Estimates, from a fitted model

Columns: ML-estimated bandgap [eV]; ML-estimated static dielectric constant
dysprosium silver sulfide DyAgS$_2$: 2.45 15.1
gallium vanadium niobium sulfide GaV$_{3.6}$Nb$_{0.4}$S$_8$: 0.28 14.5
Li2RbSb: 1.42 11.5
Cs$_3$Bi$_{0.16}$Sb$_{1.84}$Br$_9$: 2.48 13.1
Cs$_3$In$_{0.35}$Sb$_{1.65}$Cl$_9$: 2.93 10.0
Li1 O8 P1 S2: 7.85 5.9
Ge0.91Pb0.09Se: 0.98 37.8
Ag3SBr0.19I0.81: 1.04 15.2
Ba$_{1.724}$H$_{2.447}$Cl$_{0.92}$Zn$_{0.08}$: 3.13 10.2
cadmium mercury telluride Cd$_{0.5}$Hg$_{0.5}$Te: 0.38 15.1
silver bismuth zinc sulfide AgBiZnS$_3$: 1.37 26.3
calcium strontium tantalum oxide Ca$_{0.92}$Sr$_{0.08}$Ta$_4$O$_{11}$: 4.52 35.8
Ag2Na4O11: 1.94 7.7
lithium holmium arsenide Li$_3$HoAs$_2$: 1.02 19.4
magnesium copper tin selenide MgCu$_2$SnSe$_4$: 1.18 11.1
cesium lithium rubidium chloride CsLi$_{1.7}$Rb$_{0.3}$Cl$_3$ (space group Pbcn): 7.84 7.0
Ba2 S10 Sb4 Sn1: 1.83 26.4
Sc$_{1.25}$Al$_{0.75}$Te$_2$S$_2$O$_{13}$: 4.81 12.6
In4Ge0.93Si2.07O12: 4.58 11.2
cadmium magnesium sulfide Cd$_{0.94}$Mg$_{0.06}$S: 2.57 8.6
calcium holmium copper oxide CaHo$_2$CuO$_5$: 2.39 15.8
Li2ZnO2: 4.63 9.2
neodymium zinc oxide Nd$_2$ZnO$_4$: 4.10 20.9
MgCd2Se3: 2.53 8.5
samarium zinc titanium phosphide SmZn$_3$Ti$_{0.03}$P$_{2.97}$: 0.59 21.2
hafnium titanium oxide Hf$_{0.9}$Ti$_{0.1}$O$_2$ (space group P4$_2$/nmc): 4.15 30.4
Bi1 O6 Sb1 Zn2: 2.77 20.1
cadmium manganese gallium selenide Cd$_{0.16}$Mn$_{0.84}$Ga$_2$Se$_4$: 2.48 10.0
lead iron iodide Pb$_2$FeI$_7$: 2.17 9.4
KN3O3: 3.02 4.90
copper gallium aluminum oxide CuGa$_{0.18}$Al$_{0.82}$O$_2$: 3.23 9.0
cesium terbium bromide CsTbBr$_4$: 5.03 7.2